# Surrogate-model predictions (not first-principles results)

Calculations on CaAl$_{3}$C$_{2}$N (#194) with ML-r2SCAN yield an energy offset between the first and second valence bands of 0.00 eV.

With ML-r2SCAN+U, we obtain for BaMn(VO$_{4}$)$_{2}$ (#12) (at a temperature of 300 K) a median velocity of the phonons responsible for heat conduction of 2.4 km/s.

With ML-r2SCAN, we obtain for Si$_{2}$Bi$_{2}$Se$_{2}$O$_{5}$ (#54) (at a temperature of 300 K) a lattice thermal conductivity along the c axis of 1.1 W/m·K.

Calculations on BaScTaO$_{6}$ (#149) with ML-r2SCAN yield a SOC-corrected formation energy of -3.0 eV/atom.